Surrogate-model predictions

α-CdP₂(100)/cubic LiCl(100) was studied in ML-estimated r²SCAN+rVV10, where its ideal work of separation (W_sep) equals 0.3 J m⁻².